# Approximate values from a learned model for known or invented materials

When Ti3Fe9Ir12Rh4 in No. 63 is calculated with ML-GGA-PBEsol, the phonon-limited resistivity at 300 K is 54 μΩ cm.

We ran ML-r²SCAN on Am4Mg4Fe3H22 in No. 8 and found that its bulk modulus is 65 GPa.

When RaYInO4 in P21/c is calculated with ML-HSE, the electronic permittivity is 3.89.

We ran ML-r²SCAN with HSE06 band edges on Tb on Ag's site in AgZn2GaSe4 in I-42m (in the growth that favours it most) (remark: further charges may be stable) and found that its formation energy with Fermi level in mid gap is 1.95 eV.

We ran ML-PBEsol + SOC on full-Heusler Ni2ZrSn and found that its phonon-limited resistivity at 300 K is 56 μΩ cm.

We ran ML-r²SCAN+rVV10 on amorphous Si66Ba18Al16 oxynitride with 36% N (remark: a learned potential made the glass) and found that its density is 3.39 g/cm³.

When amorphous tin gallium germanium oxide (Sn0.55Ga0.25Ge0.2O1.875) is calculated with ML-r²SCAN+rVV10 (remark: a learned potential made the glass), the density is 5.90 g/cm³.

We ran an ML model of a dielectric-dependent hybrid + SOC on β-Al1.25Ga0.75O3/β-Al1.25In0.5Ga0.25O3, coherently strained to (010)-oriented β-AlGaO3 (remark: this method failed a lab check) and found that its hole barrier from the first layer into the second is 0.02 eV.

When amorphous Zr18.9Sc13.3Al4.8O59.2N3.8 is calculated with ML-r²SCAN with HSE06's shift (remark: a learned potential made the glass; this method failed a lab check), the estimated Tauc gap is 4.37 eV.

When Li6Cd3Sn3Sb2Te2Se13 in No. 2 is calculated with ML-r²SCAN+rVV10, the shear modulus is 12.8 GPa.

When La2MgMnC in P4/mmm is calculated with ML-r²SCAN, the bulk modulus is 60 GPa.

When SmHf10Zn4Re3B6 in I-4m2 is calculated with ML-r²SCAN, the plasma frequency is 2.22 eV.

We ran ML-r²SCAN+rVV10 on tetragonal YB4(110)/trigonal HfS2(0001) (remark: this method failed a lab check) and found that its work of separation is 1.41 J/m².

We ran ML-r²SCAN+rVV10 on a (011)-oriented surface of Zr3BeP2 in No. 62 and found that its surface energy is 2.15 J/m2.

When a (122)-oriented surface of Pr9Ga8Sb2 in No. 2 is calculated with ML-r²SCAN, the surface energy is 0.94 J/m2.

We ran ML-r²SCAN+U on Mg2MnSbO6 in No. 1 and found that its mean linear thermal expansion at 300 K is 7.6 ppm/K.

We ran ML-HSE on Cr2ZrO8 in No. 164 and found that its electronic permittivity is 3.98.

We ran ML-r²SCAN+rVV10 with HSE06 band edges on a perovskite LaLuO3(100)/trigonal BaMg2Bi2(10-11) junction and found that its valence offset (film less substrate) is -3.63 eV.

We ran ML-r²SCAN+rVV10 with HSE06 band edges on a Na(110)/SiO2(110) (rutile type) stack and found that its electron barrier is 2.33 eV.

When a trigonal Se(10-10)/monoclinic Cu2SiSe3(010) junction, fit 2 is calculated with ML-r²SCAN+rVV10 with HSE06 band edges, the valence offset (film less substrate) is -0.17 eV.

We ran ML-r²SCAN+rVV10 with HSE06 band edges on single-layer antimonene supported on Pt(100) (remark: this method failed a lab check) and found that its electron barrier is 0.99 eV.

We ran ML-HSE on a Mg-on-Al substitution in TlAlGeS3 in No. 11 (remark: further charges may be stable) and found that its transition level above valence band (0/-1) is 0.00 eV.

We ran ML-r²SCAN on HfGa3Si3Ge in No. 87 and found that its shear modulus is 43.7 GPa.

We ran ML-r²SCAN on amorphous Te-Si-Al (42 at.% Si and 13 at.% Al, balance Te) (remark: a learned potential made the glass) and found that its static dielectric constant is 12.4.

We ran ML-r²SCAN+rVV10 with HSE06 band edges on P-62m Yb3Si5(10-10) on Fm-3m GeTe(100) (remark: this method failed a lab check) and found that its electron barrier is 0.34 eV.

We ran ML-r²SCAN+rVV10 on a Re(0001)/cubic perovskite-structured SrVO3(110) stack (remark: this method failed a lab check) and found that its work of separation is 1.76 J/m².

When Sr3MgMnO6 in No. 167 is calculated with ML-r²SCAN+U, the shear modulus is 75 GPa.

When Te and Rh on each other's sites in Sc8Rh7Te2 in No. 99 (charge: 0) is calculated with ML-r²SCAN, the energy to exchange two nearby atoms is 1.90 eV.

When amorphous S-As-Ge-Te (34 at.% As, 14 at.% Ge and 11 at.% Te, balance S) is calculated with ML-HSE (remark: a learned potential made the glass), the estimated gap without tail states is 2.16 eV.

When IrInH6 in P21/c is calculated with ML-r²SCAN, the static dielectric constant is 10.9.

When Cu2MoTe4 in No. 217 is calculated with ML-r²SCAN, the shear modulus is 10.6 GPa.

We ran ML-r²SCAN+rVV10 on L12 NbRh3(111)/orthorhombic Cu2GeTe3(010) (remark: this method failed a lab check) and found that its work of separation is 2.25 J/m².